a-AlLaSrOxNy (Al:La:Sr = 74:17:9, O:N = 88:12)
functional: ML-r2SCAN+rVV10
remark: a learned potential made the glass
elastic modulus (E): 116 GPa

amorphous Hf82La13Mg5 oxynitride with 32% N
functional: ML-r2SCAN+rVV10
remark: a learned potential made the glass
elastic modulus (E): 143 GPa

amorphous Al27B26Si24P23 oxide
functional: ML-r2SCAN+rVV10
remark: a learned potential made the glass
elastic modulus (E): 57 GPa

a-C65P14W21
functional: ML-DFT-r2SCAN
remark: a learned potential made the glass; the modulus is about 15% above a fully relaxed glass's
elastic modulus (E): 182 GPa

Co28Ni18Ta14Zr40 metallic glass
functional: ML-DFT-r2SCAN
remark: a learned potential made the glass; the modulus is about 15% above a fully relaxed glass's
elastic modulus (E): 96 GPa

amorphous Al48Hf33Zr11Nb8 oxide
functional: ML-r2SCAN+rVV10
remark: a learned potential made the glass
elastic modulus (E): 146 GPa

amorphous In84Ge10Si6 oxide
functional: ML-r2SCAN+rVV10
remark: a learned potential made the glass
elastic modulus (E): 103 GPa

a-AlLuLaOxNy (Al:Lu:La = 67:18:15, O:N = 88:12)
functional: ML-r2SCAN+rVV10
remark: a learned potential made the glass
elastic modulus (E): 124 GPa